Estimates only: a machine-learned model predicted what each named method would give, and no value below is a calculation or measurement. Some random noise has been added.

What does ML-r2SCAN give for the interface segregation energy (lowest-energy interface site minus semiconductor bulk site) of the NbC/SiGe(110) heterointerface hosting Cu at an interstitial site (remark: an idealized interface)? -1.8 eV.
Here the segregation energy (negative when the best interface site is more stable than a site inside the semiconductor) for an interface between CaAl2 and Si(111) containing an extra F atom between lattice sites (remark: an idealized interface) is given by ML-r2SCAN as -3.28 eV.
Going by ML-r2SCAN, the interfacial dopant segregation energy for a single N interstitial at the interface between ScAs (rock salt) and Si(001) (remark: an idealized interface) should be -2.46 eV.
ML-r2SCAN | the Nb_i defect at the interface of Rh on Ge(001) (remark: an idealized interface) | energy of segregation (dopant at the optimal interface site minus dopant in the semiconductor) | about -3.2 eV
If ML-r2SCAN is used for Hf at an interstitial site where Zn meets Si(110) (remark: an idealized interface), the resulting segregation energy is -2.6 eV.
[ML-r2SCAN] The segregation energy (negative when the best interface site is more stable than a site inside the semiconductor) for Ga on a host lattice site where Ta (bcc) meets Ge(111) (remark: an idealized interface) is 0.1 eV.
The value we adopt for the ML-r2SCAN work of separation of an interface holding 5.2 atoms of S per square nanometre between Zn(0001) and TiO2(110) (rutile structure) (remark: not checked against measurements) is 0.8 J/m2.
Our ML-r2SCAN+rVV10 estimate of the relaxed work of separation (cost per unit area of detaching the film, with the impurity on the more favourable face) for C49-type HfSi2(101) coated with Al(111), with H at 1 monolayer coverage at the boundary (remark: this method has passed no lab check, and failed one on pairs that react) is 1.2 J/m².
